Estimates from a network trained on simulations for materials that may not exist (not calculations).

Cs2BaCaCdO4 (C2/m), (11-3) surface, from the bulk band edges / ML-r²SCAN / electron affinity χ: 0.56 eV
amorphous silicon calcium oxynitride (Ca/(Si+Ca) = 0.15, N/(N+O) = 0.66) / ML-r2SCAN with HSE06's shift (remark: a learned potential made the glass; this method failed a lab check) / n(633 nm): 1.875